README: all listed values are machine-learned estimates of what the stated method would give and should not be cited as calculations or measurements. Some random noise has been added.

The pairing energy (isolated neutral defects minus neutral pair, positive if bound) obtained with ML-HSE06 for substitutional Cr on the Ga site paired with a single Sc interstitial at nearest-neighbour distance in zinc-blende GaSb is 1.56 eV.
Applied to Sc at an interstitial site at the interface that Si(110) forms with Mg (remark: an idealized interface), ML-r2SCAN gives the interface segregation energy (referenced to the dopant inside the semiconductor, negative if the best interface site attracts it) as -1.64 eV.
For Ni(001)/LiF(110) (rock salt structure) with Cr at an areal density of 3.7 nm^-2 between film and substrate (remark: this method failed a lab check: a work of adhesion's change between two substrates), we find the ML-r2SCAN+rVV10 impurity-modified work of separation to be 1.3 J/m².
In the ML-HSE06 description of the nearest-neighbour pair of the In-on-Mo substitution and one Se atom in place of a host S atom in bulk 2H-MoS2, the neutral-pair binding energy is about 0.09 eV.
Note that the ML-r2SCAN interfacial segregation energy (energy at the preferred interface site, taking the semiconductor interior as zero) for substitutional N on the Si site at the interface between TaSi2 and SiGe(110) (remark: an idealized interface) is about -2.1 eV.
Our ML-HSE06 estimate of the pair stabilization energy (energy saved by combining two neutral defects into a neutral complex) for an extra Hf atom between lattice sites with Au occupying one Sn site as its nearest neighbour in SnO2 is 4.8 eV.
Our ML-HSE06 estimate of the neutral-state binding energy for the H_i defect adjacent to one C atom in an interstitial position in SiGe, ordered as zinc blende (the real alloy is random) is 2.4 eV.
Property: relaxed adhesion energy (work per area to split the interface, minimized over which surface keeps the impurity); system: the Mo(110)/TiN(110) (rock salt structure) junction incorporating O at a coverage of 0.77 ML (remark: this method has passed no lab check, and failed one on pairs that react); ML-r2SCAN+rVV10 value: about 2.8 J/m2.
The ML-r2SCAN segregation energy (minimum dopant energy over interface sites minus its energy within the semiconductor) for the VIr3/Si(111) heterointerface hosting an interstitial Sc atom (remark: an idealized interface) is -3.1 eV.
Evaluating the relaxed separation work for rock salt-type NaF(001) coated with V(110), with F at an areal density of 1.6 nm^-2 at the boundary (remark: this method failed a lab check: a work of adhesion's change between two substrates) with ML-r2SCAN+rVV10 gives 0.47 J/m2.
What does ML-HSE06 give for the binding energy (drop in energy from two distant neutral defects to one neutral pair) of an interstitial Hf atom paired with an extra Ag atom between lattice sites at nearest-neighbour distance in SiO2? 1.3 eV.
In ML-r2SCAN+rVV10, the film-substrate work of separation (including relaxation, with the impurity remaining on the surface where it is more stable) associated with the Nb(110)/N-ended ε-Fe2N-type Ta2N(-12-11) interface after the addition of P at a dose of 1.3e15 cm^-2 (remark: this method has passed no lab check, and failed one on pairs that react) is 2.37 J/m².
Our ML-r2SCAN+rVV10 estimate of the relaxed work of separation (cost per unit area of detaching the film, with the impurity on the more favourable face) for the Au(111)/zinc blende-type SiC(110) junction incorporating Si at 0.15 monolayer coverage (remark: this method failed its lab check) is 2.6 J/m2.
The short answer is that the ML-HSE06 pair binding energy for the nearest-neighbour pair of N substituting for Si and the Al-on-Si substitution in Si (remark: all defects neutral) is 2.3 eV.
The ML-r2SCAN result for the segregation energy per dopant atom of Sb on a host lattice site at the interface of SiGe(001) with an overlayer of Rh2Ge (Co2Si type) (remark: an idealized interface) is about -0.81 eV.
In this work, the interface segregation energy for an interface between Ti (hcp) and Ge(110) containing an extra Fe atom between lattice sites (remark: an idealized interface) at the ML-r2SCAN level is about -2.9 eV.
